ML-r²SCAN gives glassy AlGeBTaO$_x$ (Al:Ge:B:Ta = 43:26:17:14) (remark: a learned potential made the glass) a static dielectric constant of 8.
ML-r²SCAN gives orthorhombic Sr$_6$Y$_6$Ni$_4$Ge$_5$ (Immm) an estimated VBM–CBM gap of 0.0 eV.
ML-GGA-PBEsol predicts that the (0001) trigonal Pt$_5$Ag$_7$ surface (P$\bar{3}$m1) has an E$_{vac}$ − E$_F$ of 4.9 eV.
ML-r²SCAN with HSE06 band edges predicts that the Se$_{P}$ defect in tetragonal SrGe$_2$P$_2$ (P4$_2$mc) (remark: further charges may be stable) has a charge-state transition level (+1/0) referenced to the VBM of 1.1 eV.